Surrogate-model predictions

1. 4H-SiC, complex formed by a Se dopant on a Si site and interstitial H: estimated HSE06 pairing energy (Se(Si)[2+] + H(i)[-] ⇌ (Se(Si)–H(i))[+], > 0 is attractive) 1.54 eV
2. zincblende ZnSe (space group F-43m), complex formed by a Ti dopant on a Zn site and an Y dopant on a Zn site: ML-HSE06 pairing energy (Ti(Zn)[0] + Y(Zn)[+] ⇌ (Ti(Zn)–Y(Zn))[+], > 0 is attractive) 0.16 eV
3. m-ZrO2, complex formed by a K dopant on a Zr site and interstitial F: ML-estimated HSE06 pairing energy (K(Zr)[0] + F(i)[0] ⇌ (K(Zr)–F(i))[0], > 0 is attractive) 1.84 eV
4. Si2 Ti1 (space group Fddd), migration of the Al(Si)–V(Si) pair, C54: ML-predicted r2SCAN migration barrier 1.24 eV
5. Ga1 In1 O4 Zn1 (space group P2/m), complex formed by a Fe dopant on a Ga site and a Sb dopant on a Ga site, an ordered alloy: estimated HSE06 pairing energy (Fe(Ga)[0] + Sb(Ga)[2+] ⇌ (Fe(Ga)–Sb(Ga))[2+], > 0 is attractive) 0.07 eV
6. β-Ga2O3 (space group C2/m), complex formed by a Be dopant on a Ga site and a W dopant on a Ga site: surrogate HSE06 (remark: shallow levels aren't counted) charge-state transition level (0/-) under the CBM 0.21 eV
7. Ga1 P1 (space group F-43m), Si interstitial migration, zinc-blende, q = 0: ML-predicted HSE06 migration barrier 0.8 eV
8. molybdenite (MoS2) (space group P63/mmc), complex formed by a Ca dopant on a Mo site and a Cu dopant on a Mo site: estimated HSE06 pairing energy (Ca(Mo)[0] + Cu(Mo)[0] ⇌ (Ca(Mo)–Cu(Mo))[0], > 0 is attractive) 1.29 eV
9. alpha-quartz SiO2 (space group P3221), complex formed by an O vacancy and interstitial K: ML-predicted HSE06 pairing energy (V(O)[0] + K(i)[0] ⇌ (V(O)–K(i))[0], > 0 is attractive) 1.57 eV
10. corundum (Al2O3), complex formed by a La dopant on an Al site and interstitial K: ML-predicted HSE06 (remark: shallow levels aren't counted) charge-state transition level (3+/2+) referenced to the VBM 0.08 eV
11. zincblende GaAs (space group F-43m), complex formed by a Na dopant on a Ga site and a Se dopant on an As site: ML-predicted HSE06 pairing energy (neutral pair from neutral constituents, > 0 is attractive) 2.11 eV
12. monoclinic HfO2 (space group P21/c), complex formed by interstitial K and interstitial Mn: ML-predicted HSE06 pairing energy (K(i)[+] + Mn(i)[2+] ⇌ (K(i)–Mn(i))[3+], > 0 is attractive) -0.29 eV
13. periclase (MgO), complex formed by a Be dopant on a Mg site and an O vacancy: ML-predicted HSE06 pairing energy (Be(Mg)[-] + V(O)[0] ⇌ (Be(Mg)–V(O))[-], > 0 is attractive) 0.36 eV
14. cuprite (Cu2O), complex formed by interstitial C and interstitial Co: ML-HSE06 (remark: shallow levels aren't counted) charge-state transition level (0/-) under the CBM 0.13 eV
15. C (space group Fd-3m), Fe interstitial migration, diamond-cubic, q = 0: ML-predicted r2SCAN migration barrier 1.25 eV
16. O2 Sn1 (space group P42/mnm), N interstitial migration, rutile, q = +2: surrogate r2SCAN migration barrier 1.18 eV
17. Ge (space group Fd-3m), migration of the Cl(Ge)–V(Ge) pair, diamond-cubic, q = -1: ML-HSE06 migration barrier 1.43 eV
18. zincblende GaSb, complex formed by a Sn dopant on a Ga site and interstitial O: ML-estimated HSE06 pairing energy (Fermi energy at mid-gap, > 0 is attractive) 0.01 eV
19. bixbyite In2O3, complex formed by a Ca dopant on an In site and interstitial Be: ML-predicted HSE06 pairing energy (Ca(In)[-] + Be(i)[2+] ⇌ (Ca(In)–Be(i))[+], > 0 is attractive) 1.25 eV
20. Hf1 O4 Si1 (space group I41/amd), As interstitial migration, zircon-type, q = +5: estimated r2SCAN migration barrier 1.52 eV
21. C-type Y2O3, complex formed by a Zn dopant on an Y site and an O vacancy: ML-predicted HSE06 (remark: shallow levels aren't counted) charge-state transition level (2+/+) referenced to the VBM 0.64 eV
22. h-BN (space group P63/mmc), complex formed by a Ca dopant on a B site and a Hf dopant on a B site: ML-predicted HSE06 pairing energy (Fermi energy at mid-gap, > 0 is attractive) 1.6 eV
23. wurtzite GaN, complex formed by a Mg dopant on a Ga site and an Y dopant on a Ga site: surrogate HSE06 (remark: shallow levels aren't counted) acceptor ionization energy (0/-) 0.21 eV
24. rhombohedral LaAlO3 (space group R-3c), complex formed by a P dopant on a La site and a Ta dopant on a La site: ML-estimated HSE06 (remark: shallow levels aren't counted) charge-state transition level (4+/2+) referenced to the VBM 2.92 eV
25. hexagonal La2O3, complex formed by a K dopant on a La site and a Sb dopant on a La site: ML-predicted HSE06 pairing energy (K(La)[2-] + Sb(La)[0] ⇌ (K(La)–Sb(La))[2-], > 0 is attractive) 0.33 eV
26. Ni1 Si1 (space group Pnma), migration of the Fe(Si)–V(Si) pair, orthorhombic: surrogate r2SCAN migration barrier 1.66 eV
27. Hf1 O4 Zr1 (space group Pc), complex formed by a Ca dopant on a Hf site and a Ca dopant on a Zr site, an ordered alloy: surrogate HSE06 (remark: shallow levels aren't counted) charge-state transition level (0/2-) referenced to the VBM 1.26 eV
28. β-Si3N4 (space group P63/m), vacancy of Si next to interstitial K: estimated HSE06 (remark: shallow levels aren't counted) charge-state transition level (2-/3-) referenced to the VBM 2.65 eV
29. ZrSiO4 (space group I41/amd), Si on Zr's site next to interstitial C: estimated HSE06 (remark: shallow levels aren't counted) charge-state transition level (2+/+) referenced to the VBM 3.15 eV
30. cubic BAs (space group F-43m), interstitial Fe next to interstitial N: ML-HSE06 pairing energy (Fermi energy at mid-gap, > 0 is attractive) 1.62 eV
31. alpha-SnO (space group P4/nmm), complex formed by a N dopant on an O site and a Sr dopant on a Sn site: ML-HSE06 pairing energy (N(O)[-] + Sr(Sn)[0] ⇌ (N(O)–Sr(Sn))[-], > 0 is attractive) -0.19 eV
32. cubic Sc2O3 (space group Ia-3), Si on Sc's site next to interstitial Cr: ML-HSE06 (remark: shallow levels aren't counted) charge-state transition level (3+/2+) referenced to the VBM 2.77 eV